{"compound": "CaSn₃Te₄ (calcium tin telluride)", "space_group": "R3m, no. 160", "method": "ML-r²SCAN", "electronic permittivity": 25}
{"compound": "amorphous Ca41Si33Al26 oxynitride with 20% N", "method": "an ML model of a learned potential", "density [g/cm³]": 3.1}
{"compound": "melt-quenched amorphous HfTaLaOx (Hf:Ta:La = 87:8:5)", "method": "ML-r2SCAN with HSE06's shift", "remark": "a learned potential made the glass; this method failed a lab check", "predicted Tauc gap [eV]": 5.2}
{"compound": "melt-quenched amorphous Ge–As–Se (12 at.% Ge, 17 at.% As and 71 at.% Se)", "method": "ML-r2SCAN+rVV10", "remark": "a learned potential made the glass", "formation energy [eV/atom]": -0.1}
{"compound": "S₂SeSr₄Te", "space_group": "P2/m, no. 10", "system": "300 K", "method": "ML-r2SCAN+rVV10", "isotopically pure lattice thermal conductivity [W/(m K)]": 5}
{"compound": "melt-quenched amorphous Ta–La–P (22 at.% Ta, 9 at.% La and 69 at.% P)", "method": "ML-r²SCAN", "remark": "a learned potential made the glass", "density [g/cm³]": 6.7}
{"compound": "crystalline HfTiC₂ on top of amorphous ZrO₂", "method": "ML-r²SCAN", "remark": "a learned potential made the glass; this method failed a lab check", "effective work function [eV]": 4.6}
{"compound": "Mg2FeBeSe4", "space_group": "I-42m", "system": "Se vacancy, in the growth that favours it most", "method": "ML-r2SCAN+rVV10 with HSE06 band edges", "remark": "further charges may be stable", "formation energy with Fermi level in mid gap [eV]": 2.9}